Estimated by a model fitted to DFT

compound; system; method; hopping barrier for long-range diffusion [eV]
germanium; P_Ge with a neighbouring V_Ge with charge -1; ML-predicted r2SCAN; 1.47